| compound | method | remark | result |
|---|---|---|---|
| Ni on Si (111), with Pt segregated at the interface | ML-r²SCAN with HSE06 band edges | this method failed a lab check | n-type barrier height 0.6 eV |
| t-ZrO2 (101)/orthorhombic ZrGeTe4 (010) heterojunction | ML-r²SCAN+rVV10 with HSE06 band edges | - | VBO (ZrO2 − ZrGeTe4) -3.2 eV |